These calculated values have been blurred a little, so none is exact

| formula | space group | case | method | remark | result |
|---|---|---|---|---|---|
| Al2O3 | - | Hf(Al) diffusing via V(Al) carrying total charge -2, corundum | approximate r2SCAN | - | migration barrier (within the (0 0 1) plane) 2.91 eV |
| hexagonal La2O3 | - | Zr interstitial [+2], unpaired electrons: 2 | approximate r2SCAN | - | rate-limiting migration barrier (within the (0 0 1) plane) 1.81 eV |
| SiO2 | - | interstitial S atoms with charge 0, α-quartz | approximate HSE06 | - | migration barrier (along [0 0 1]) 1.38 eV |
| cubic BN | - | interstitially diffusing Fe in the 0 charge state, unpaired electrons: 2 | approximate r2SCAN | - | migration barrier (in all three dimensions) 0.8 eV |
| Ge | Fd-3m | Se_Ge + V_Ge complex in the -2 charge state, diamond-cubic | approximate r2SCAN | - | long-range migration barrier (in all three dimensions) 1.19 eV |
| ZnTe | F-43m | La interstitial, q = +3, zinc-blende | approximate r2SCAN | The r2SCAN search in the smaller supercell gave a path whose top lies 0.3 eV above this path's highest saddle in that same cell | long-range migration barrier (in all three dimensions) 1.07 eV |
| InGaAs2 | - | interstitial Cu in the +1 charge state, ordered zinc-blende | approximate HSE06 | The lowest form's or the saddle's largest moves, in the smaller cell and then in HSE06, add up to over 0.8 Å, so HSE06's value is less sure | migration barrier (within the (0 0 1) plane) 0.14 eV |
| diamond | - | diffusing Co interstitials, q = 0, unpaired electrons: 1 | approximate r2SCAN | - | migration barrier (in all three dimensions) 0.66 eV |
| anatase TiO2 | - | Au interstitial in charge state +3 | approximate r2SCAN | - | migration energy (in all three dimensions) 1.28 eV |
| Sc2O3 | - | interstitial Fe atom in the +1 charge state, bixbyite, unpaired electrons: 3 | approximate r2SCAN | - | migration barrier (in all three dimensions) 1.36 eV |
| GaP | F-43m | interstitial Mo atoms in charge state 0, zinc-blende | approximate HSE06 | If the spin changes on the way, to 4 unpaired electrons, the barrier in r2SCAN could be as low as 1.72 eV; If the spin changes on the way, to 4 unpaired electrons, the barrier in HSE06 could be as low as 1.74 eV; If the spin changes on the way, to 2 unpaired electrons, the barrier in r2SCAN in the smaller cell could be as low as 2.10 eV | energy barrier for diffusion (excluding formation) (in all three dimensions) 2.84 eV |
| GeO2 | P3121 | -1 state of mobile interstitial Cl, α-quartz | approximate r2SCAN | - | hopping barrier for long-range diffusion (along [0 0 1]) 0.25 eV |